Ho2Mg17 (space group R-3m), (10-17) facet
functional: ML-DFT-r2SCAN
work function Φ: 3.65 eV

ordered Sn0.75Ge0.25S (space group Pm)
functional: ML-DFT-HSE06
estimated band gap: 1.27 eV

KNaSb2O4 (space group C2)
functional: ML-HSE06, on the structure from r²SCAN
ion-clamped dielectric constant from the HSE06 hybrid functional: 3.42

S0.61Sb0.23Ge0.16 glass
functional: ML-r²SCAN+D3
remark: a learned potential made the glass
formation energy E_f: -0.23 eV atom⁻¹

KBaYSi2O7 (space group P21/c), I substituting for O (IO)
functional: ML-r²SCAN with HSE06 band edges
remark: further charges may be stable
acceptor ionization energy (0/−): 4.88 eV

Co2MnSi(110) contact to K3P(10-11)
functional: ML-r²SCAN+rVV10 with HSE06 band edges
remark: this method failed a lab check
n-type barrier height: 0.16 eV

SrCaZn2As2F2 (space group P4mm)
functional: ML-r²SCAN and PBEsol+U
ε(0): 18.8

β-In0.25Ga1.75O3/β-Al0.25In0.5Ga1.25O3 on β-Al1.25In0.25Ga0.5O3(010)
functional: an ML model of a dielectric-dependent hybrid+SOC
remark: this method failed a lab check
valence band offset ΔEv (positive if lower in β-Al0.25In0.5Ga1.25O3): -0.18 eV